TlTiTaO5 (Pnma, orthorhombic) / ML-r2SCANh / optical permittivity ε_opt 4.50
Mg2Ga2O5 (P-1, triclinic) / ML-r²SCAN / optical permittivity ε_opt 3.29
In3AlSe4 (P63mc) / ML-r2SCAN and r2SCAN+rVV10 / optical permittivity ε_opt 6.96
Bi2CdSe4 (R-3m, rhombohedral) / ML-r²SCAN / optical permittivity ε_opt 13.4
Ag3Bi4B3Te6S6 (C2) / ML-r²SCAN / optical permittivity ε_opt 12.1
double perovskite Ba2YNbO6 / ML-r²SCAN / optical permittivity ε_opt 4.42
Na6Mg2Ga7B3Se20 (Pc, monoclinic) / ML-HSE06 / optical permittivity ε_opt 4.95
Ce2ZrS5 (Pnma, orthorhombic) / ML-r²SCAN / ε_elec from r2SCAN 8.6
Ta(BO3)(TeO3) (P31c, trigonal) / ML-r²SCAN / ε_elec from r2SCAN 4.30
Be2Ge5N8 (Pmn2_1, orthorhombic) / ML-r²SCAN / optical permittivity ε_opt 4.99
MgInO2 (Cmmm, orthorhombic) / ML-r²SCAN / ε_elec from r2SCAN 4.92
Ba2InUSe6 (P2_1/c, monoclinic) / ML-PBEsol+U, on the structure from r2SCAN / optical permittivity ε_opt 9.3
Ba2Al3ZnS2F11 (P-4m2, tetragonal) / ML-r²SCAN / optical permittivity ε_opt 2.69
RbNSiO3F4 (P-1, triclinic) / ML-HSE06 / optical permittivity ε_opt 1.97
La2MgGeO6 (P2_1/c, monoclinic) / ML-r²SCAN / optical permittivity ε_opt 4.32
Ba2Mn2OTe2F2 (I4/mmm, tetragonal) / ML-HSE06 / optical permittivity ε_opt 5.26